Calculated results with some random noise added

4H-SiC (P6₃mc), N_C-Oᵢ by approximate HSE => binding energy (positive if they attract) (N_C(+1) + O_i(0) → N_C–O_i(+1)) 0.42 eV